Surrogate-model predictions

R-3m RbTmS2(10-14) on P3121 Te(10-10) was studied in surrogate r2SCAN+rVV10, where its work of separation W_sep equals 0.39 J/m2.
LiCoO2(10-14) (R-3m) on a KMgH3(100) (Pm-3m) substrate was studied in surrogate r2SCAN+rVV10, where its work of separation W_sep equals 0.84 J/m2.
F-43m ZnTe(110) on F-43m AlSb(100) was studied in surrogate r2SCAN+rVV10, where its work of separation W_sep equals 0.72 J/m2.
TbTe(100) (Fm-3m) on a CuAl(11-2) (C2/m) substrate was studied in surrogate r2SCAN+rVV10, where its work of separation W_sep equals 1.29 J/m2.
ScGe(111) (Cmcm) on a GaN(110) (F-43m) substrate was studied in surrogate r2SCAN+rVV10 (remark: this method failed a lab check: work of separation), where its work of separation W_sep equals 2.58 J/m2.
Im-3m Li(100) on R-3c AlF3(10-11) was studied in surrogate r2SCAN+rVV10 (remark: this method failed a lab check: work of separation), where its work of separation W_sep equals 1.37 J/m2.
GeO2(100) (P42/mnm) on a PbBrF(001) (P4/nmm) substrate was studied in surrogate r2SCAN+rVV10, where its work of separation W_sep equals 0.2 J/m2.
Pm-3m RuAl(100) on Pm-3n Nb3Te(110) was studied in surrogate r2SCAN+rVV10, where its work of separation W_sep equals 6.32 J/m2.
Within surrogate r2SCAN+rVV10, a film of Cd(0001) on Sb2O3(100) (remark: this method failed a lab check: a work of adhesion's change between two substrates) is found to have a work of separation W_sep of 0.19 J/m2.
Within surrogate r2SCAN+rVV10, Nb(111) (Im-3m) on a LaMg(110) (Pm-3m) substrate is found to have a work of separation W_sep of 2.61 J/m2.
Within surrogate r2SCAN+rVV10, Al(111) (Fm-3m) on a Ti3O(10-11) (P-31c) substrate is found to have a work of separation W_sep of 3.41 J/m2.
YB12(111) (Fm-3m) on a Na2Te(111) (Fm-3m) substrate was studied in surrogate r2SCAN+rVV10 (remark: this method failed a lab check: work of separation), where its work of separation W_sep equals 0.49 J/m2.
a film of Na(110) on NiSi(011) was studied in surrogate r2SCAN+rVV10 (remark: this method has passed no lab check, and failed one on pairs that react), where its work of separation W_sep equals 1.61 J/m2.
Al(100) (Fm-3m) on an Y2BiO2(001) (I4/mmm) substrate was studied in surrogate r2SCAN+rVV10, where its work of separation W_sep equals 2.4 J/m2.
Nb3Sn(110) (Pm-3n) on a TiNiSn(110) (F-43m) substrate was studied in surrogate r2SCAN+rVV10 (remark: this method failed a lab check: work of separation), where its work of separation W_sep equals 3.78 J/m2.
LaH2(111) (Fm-3m) on a W(110) (Im-3m) substrate was studied in surrogate r2SCAN+rVV10, where its work of separation W_sep equals 2.52 J/m2.
Ti6O(10-10) (P-31c) on an Yb(100) (Fm-3m) substrate was studied in surrogate r2SCAN+rVV10, where its work of separation W_sep equals 2.07 J/m2.
Within surrogate r2SCAN+rVV10, I4/mcm Cr5B3(101) on I-4 Cu2ZnSnS4(100) (remark: this method failed a lab check: work of separation) is found to have a work of separation W_sep of 2.91 J/m2.
Nd2O3(0001) (P-3m1) on a MnF2(100) (P42/mnm) substrate was studied in surrogate r2SCAN+rVV10, where its work of separation W_sep equals 1.11 J/m2.
Within surrogate r2SCAN+rVV10, F-43m AlP(110) on Fm-3m BaSe(100) is found to have a work of separation W_sep of 0.4 J/m2.
Within surrogate r2SCAN+rVV10, P63/mmc Mg(10-10) on Im-3m Cs(110) is found to have a work of separation W_sep of 0.57 J/m2.
Zn(10-10) (P63/mmc) on a LiBr(100) (Fm-3m) substrate was studied in surrogate r2SCAN+rVV10 (remark: this method failed a lab check: work of separation), where its work of separation W_sep equals 0.34 J/m2.
Within surrogate r2SCAN+rVV10, PdGa(110) (P213) on a SrHg(111) (Pm-3m) substrate is found to have a work of separation W_sep of 1.92 J/m2.
Within surrogate r2SCAN+rVV10, FeSn(20-21) (P6/mmm) on a LiBr(110) (Fm-3m) substrate (remark: this method failed a lab check: work of separation) is found to have a work of separation W_sep of 0.37 J/m2.
Within surrogate r2SCAN+rVV10, Cd(0001) (P63/mmc) on an YH2(111) (Fm-3m) substrate is found to have a work of separation W_sep of 1.18 J/m2.
P63/mmc Co(10-10) on Pnma Sr2Si(010) was studied in surrogate r2SCAN+rVV10 (remark: this method failed a lab check: work of separation), where its work of separation W_sep equals 2.48 J/m2.
Si3Ge(112) (P-4m2) [diamond structure (110)] on a Cu3TaS4(110) (P-43m) substrate was studied in surrogate r2SCAN+rVV10, where its work of separation W_sep equals 1.16 J/m2.
Th(111) (Fm-3m) on a K3Bi(0001) (P63/mmc) substrate was studied in surrogate r2SCAN+rVV10 (remark: this method failed a lab check: work of separation), where its work of separation W_sep equals 0.69 J/m2.
a film of Cu3Au(111) on Sr-terminated SrZrO3(101) was studied in surrogate r2SCAN+rVV10 (remark: this method failed a lab check: a work of adhesion's change between two substrates), where its work of separation W_sep equals 1.26 J/m2.
a film of Ni(001) on K-terminated KMgF3(001) was studied in surrogate r2SCAN+rVV10 (remark: this method failed a lab check: a work of adhesion's change between two substrates), where its work of separation W_sep equals 0.36 J/m2.
a film of Ta(110) on TiSi(110) was studied in surrogate r2SCAN+rVV10 (remark: this method has passed no lab check, and failed one on pairs that react), where its work of separation W_sep equals 3.61 J/m2.
Mo2C(101) (Pbcn) on an InSe(0001) (R3m) substrate was studied in surrogate r2SCAN+rVV10 (remark: this method failed a lab check: work of separation), where its work of separation W_sep equals 1.47 J/m2.